To the reader: each result here is what a machine-learned model estimates the named functional would give, not a calculation or measurement. Some random noise has been added.

Question: For a pair of adjacent defects in HfZrO4 (Pc) comprising interstitial Sc and Te substituting for O, what is the binding energy (energy released when two neutral defects form a neutral pair) in ML-predicted HSE06? Answer: about 0.3 eV.
The ML-predicted HSE06 prediction for the defect binding energy (pair and separate parts all uncharged, positive means bound) of the Ni-on-B substitution and Sn on the B sublattice on neighbouring sites in BAs is about 0.3 eV.
Our ML-predicted HSE06 estimate of the binding energy (separated minus paired, all defects neutral) for a complex of an added Cu atom on top of the layer and an adsorbed Ru atom at nearest-neighbour separation in monolayer MoS2 is 0.8 eV.
Result for a complex of Br substituting for C and Al substituting for C at nearest-neighbour separation in C, ML-predicted HSE06 level, pair stabilization energy (energy saved by combining two neutral defects into a neutral complex): 6.70 eV.
Within ML-predicted HSE06, the association energy (energy released on pairing, with all species neutral) for an empty As lattice site immediately neighbouring the Al_i defect in AlAs comes to 2.8 eV.
Modelling a defect pair in SrTiO3 with the Ag_i defect next to substitutional P on the O site with ML-predicted HSE06, one finds that the neutral-pair binding energy is 2.91 eV.
For a single S atom replacing O directly beside Cl at a site normally held by O in rock-salt MgO, ML-predicted HSE06 gives the pair binding strength (energy by which the neutral pair lies below its separate neutral constituents) as about 0.1 eV.
Question: For a single C interstitial with one Mg atom in place of a host Si atom as its nearest neighbour in 3C-SiC, what is the binding energy (neutral pair relative to its separate neutral parts, positive if bound) in ML-predicted HSE06? Answer: 0.90 eV.
